Estimated by a model fitted to DFT

Q: What does ML-predicted r²SCAN+rVV10 give for a film of Ti$_{9}$Se$_{2}$ (010) on KI (100) (remark: this method failed a lab check: work of separation)?
A: The work of separation is 0.5 J/m².

Task: estimate the ML-predicted r²SCAN+rVV10 result for Fddd TiGe2(010) on I4/mcm CuAl2(110).
Answer: work of separation 2.2 J/m²

Task: estimate the ML-predicted r²SCAN+rVV10 result for R-3 YI3(0001) on P42/nmc ZrO2(101).
Answer: work of separation 0.3 J/m²

Q: What does ML-predicted r²SCAN+rVV10 give for a film of Zr$_{3}$Ge (100) on Al (100)?
A: The work of separation is 3.2 J/m².